H1 O3 V1 in P2_12_12_1, neutral hydrogen-site vacancy (v_H), H-rich / ML-r2SCAN+rVV10 / formation enthalpy 3.21 eV
Cu1 Si1 Sr1 in C2/m, neutral strontium-site vacancy (V_Sr), Sr-rich / ML-r²SCAN / formation enthalpy 2.79 eV
B14 N4 Nb1 Ti31 Zn21 in P2/m, neutral boron-site vacancy (V_B), B-rich / ML-r²SCAN / formation enthalpy 2.57 eV
La3PtSb in Pnma, neutral Sb vacancy, Sb-rich / ML-r2SCAN+rVV10 / formation enthalpy 4.18 eV
Mn1 Nb1 O4 in C2/m, neutral oxygen-site vacancy (V_O), O-rich / ML-r²SCAN / formation enthalpy 3.48 eV
Mo1 Nb1 Te1 in P4/nmm, neutral molybdenum-site vacancy (V_Mo), Mo-rich / ML-r²SCAN / formation enthalpy 1.71 eV
B2 Co1 Ho1 Ni2 in Cmmm, neutral nickel-site vacancy (V_Ni), Ni-rich / ML-r²SCAN / formation enthalpy 2.11 eV
Ca1 Pd2 in Fd-3m, neutral palladium-site vacancy (V_Pd), Pd-rich / ML-r²SCAN / formation enthalpy 1.69 eV
Ag1 Rb2 S4 Sb1 in R3c, neutral antimony-site vacancy (V_Sb), Sb-rich / ML-r2SCAN+rVV10 / formation enthalpy 2.71 eV
Ac1 Ga1 Sb1 in R-3m, neutral antimony-site vacancy (V_Sb), Sb-rich / ML-r²SCAN / formation enthalpy 2.96 eV
Al1 Ni1 V2 in P4/mmm, neutral vanadium-site vacancy (v_V), V-rich / ML-r²SCAN / formation enthalpy 2.05 eV
La1 Mo6 O8 in R-3, neutral oxygen-site vacancy (V_O), O-rich / ML-r²SCAN / formation enthalpy 4.84 eV
Co2 O1 Ti4 in Fd-3m, neutral oxygen-site vacancy (V_O), O-rich / ML-r²SCAN / formation enthalpy 6.21 eV
Co3 Hf1 in Cmcm, neutral hafnium-site vacancy (V_Hf), Hf-rich / ML-r²SCAN / formation enthalpy 3.43 eV
ScHf3Rh4Sn4 in P-43m, neutral Hf vacancy, Hf-rich / ML-r²SCAN / formation enthalpy 3.56 eV
S4 Se2 Ta3 in P3m1, neutral sulfur-site vacancy (V_S), S-rich / ML-r2SCAN+rVV10 / formation enthalpy 3.05 eV
Na2SiSe3 in P21/c, neutral Na vacancy, Na-rich / ML-r²SCAN / formation enthalpy 3.21 eV
Cr2Os7C in P-6m2, neutral Cr vacancy, Cr-rich / ML-r²SCAN / formation enthalpy 3.05 eV
Ba1 O4 Sm2 in Pnma, neutral oxygen-site vacancy (V_O), O-rich / ML-r²SCAN / formation enthalpy 6.79 eV
SrPt2Si2 in I4/mmm, neutral Pt vacancy, Pt-rich / ML-r²SCAN / formation enthalpy 1.70 eV
Ag2 Ge1 Mg1 Se4 in R-3, neutral selenium-site vacancy (V_Se), Se-rich / ML-r2SCAN+rVV10 / formation enthalpy 1.84 eV
Hf1 Pd2 Zn1 in Fm-3m, neutral zinc-site vacancy (V_Zn), Zn-rich / ML-r²SCAN / formation enthalpy 1.74 eV
C8 Cl3 Cr4 Hf9 in P-3m1, neutral hafnium-site vacancy (V_Hf), Hf-rich / ML-r²SCAN / formation enthalpy 4.20 eV
Co8 Fe4 Ga1 Si3 in R-3m, neutral cobalt-site vacancy (V_Co), Co-rich / ML-r²SCAN / formation enthalpy 1.20 eV